Estimated by a model fitted to DFT

WB2(0001)/PdCu3(100) was studied in ML-predicted r2SCAN+rVV10, where its work of separation equals 4.61 J/m².